Calculated results with some random noise added

Pd on Si's site next to interstitial H in silicon was studied in approximate HSE06, where its pair binding energy at total charge -1 equals 1.24 eV.

Within approximate HSE06, the 1NN complex of F at an interstitial site with substitutional Ga on the Si site in 4H-SiC is found to have a binding energy (positive if they attract) (Ga_Si(-1) + F_i(+1) → Ga_Si–F_i(0)) of 0.32 eV.

Within approximate HSE06, Al on Hf's site next to interstitial Li in baddeleyite-type HfO2 is found to have a binding energy in the neutral charge state of 5.82 eV.

Within approximate HSE06, a vacancy on the O sublattice and a single Mg atom replacing Hf side by side in Hf0.5Zr0.5O2 in hafnia's polar orthorhombic form, with Hf and Zr in alternate (001) planes (remark: the host may rearrange around Mg_Hf–v_O(+2); a lower state of Mg_Hf–v_O(+2) may be missing; the host may rearrange around Mg_Hf(0)) is found to have a complex binding energy for total charge +2 of 1.6 eV.

C in place of one Si atom next to a Zr_Si substitution in α-quartz SiO2 in P3221 was studied in approximate HSE06, where its fixed-charge binding energy for C_Si(+1) + Zr_Si(0) → C_Si–Zr_Si(+1) equals 0.52 eV.

The 1NN complex of substitutional Ga on the Mg site with Li on the Mg sublattice in rock-salt MgO was studied in approximate HSE06, where its binding energy (positive if they attract) (Ga_Mg(-1) + Li_Mg(-1) → Ga_Mg–Li_Mg(-2)) equals -0.4 eV.

The Fe_Ga-O_N pair in wurtzite GaN was studied in approximate HSE06, where its neutral binding energy equals 1.59 eV.

Within approximate HSE06, substitutional Si on the Hf sublattice beside a N atom occupying an O site in HfSiO4 in I41/amd (remark: N_O–Si_Hf(+5) may not be converged; N_O(+5) may not be converged; the host may rearrange around N_O(+5)) is found to have a binding energy of the +5 complex of 3.44 eV.

The Ge vacancy next to a vacancy on the O sublattice in rutile GeO2 was studied in approximate HSE06 (remark: v_Ge–v_O(+2) can rearrange into a lower defect; the host may rearrange around v_Ge–v_O(+2); a lower state of v_Ge–v_O(+2) may be missing; v_Ge–v_O can rearrange into a lower defect; v_Ge(0) can rearrange into a lower defect; the host may rearrange around v_Ge(0); v_Ge can rearrange into a lower defect), where its reaction energy gain for v_Ge(0) + v_O(+2) → v_Ge–v_O(+2) equals 2.13 eV.

Ga on the Al sublattice directly beside the Al monovacancy in wurtzite AlN was studied in approximate HSE06 (remark: Ga_Al–v_Al can rearrange into a lower defect; v_Al can rearrange into a lower defect), where its binding energy when E_F lies at the valence band's top equals 0.09 eV.

Within approximate HSE06, substitutional N on the O sublattice next to Nb at a Zr site in monoclinic ZrO2 is found to have a neutral-state association energy of 3.07 eV.

Substitutional Ti on the Al site immediately neighbouring substitutional Zn on the Al site in α-Al2O3 was studied in approximate HSE06, where its binding energy (positive if they attract) (Ti_Al(+1) + Zn_Al(0) → Ti_Al–Zn_Al(+1)) equals 0.01 eV.